Formula; Symmetry; Method; Electron effective mass m* [m0]
Ti2HfO6; P-31m; ML-HSE06 with spin-orbit coupling where it matters, over all directions; 1.54
TiLiNaO₃; R3; ML-r2SCAN+U; 5.6
potassium aluminum tetrafluoride; P6̄2m; ML-r2SCAN; 0.57
BiInAlLaSb₄O₁₆; P2₁/m; ML-r2SCAN; 0.51
Ba₂TaO₆; P1; ML-r2SCAN+U; 4.7
SrCo4O8; C2/m; ML-r2SCAN+U; 8.0
GaKBr₆; P1̄; ML-r2SCAN+rVV10; 2.47
ordered K₀.₇₅Na₀.₂₅H; Cmmm; ML-r2SCAN; 0.59
La₄Sr₃O₉; R3; ML-r2SCAN; 0.63
CoCdMnO₄; I4₁/amd; ML-r2SCAN+U; 0.90
Bi₂Ca₂O₅; P2₁/c; ML-r2SCAN; 0.66
CaLi₂Br₄; Cmmm; ML-r2SCAN+U; 0.48
RuCoCa₂O₆; P1̄; ML-r2SCAN+U; 1.82
C₄H₆NiO₆; P2₁2₁2₁; ML-r2SCAN+U+rVV10; 19.8
ThCdSb₂O₈; I4̄m2; ML-r2SCAN; 0.37
FeAl₂MnCaO₇; P1̄; ML-r2SCAN+U+rVV10; 5.0
In2SnF8; Pnnm; ML-r2SCAN; 0.77
Sr3Ca10Sc10O28; I4/mmm; ML-r2SCAN; 0.93
Au₃Sn₃Pu₂YS₉; Cmcm; ML-r2SCAN; 5.1
Co₃CuNa₄H₈; C2/m; ML-r2SCAN+U; 0.81
C12H10Co2O11S2; C2/c; ML-r2SCAN+rVV10; 9.2
Ga2GeCl8; C2/m; ML-r2SCAN+rVV10; 1.03
NbUScKAsO₁₀; P1̄; ML-r2SCAN; 32
Sn₂Ca₄Sr₂Te₇S; Cm; ML-r2SCAN+rVV10; 0.28